A fitted model's guesses for materials that may not exist:

At the ML-r2SCAN meta-GGA level, crystalline CoAlN$_{2}$ on a-Al$_{2}$O$_{3}$ (remark: a learned potential made the glass; this method failed a lab check) shows an effective work function of 3.98 eV.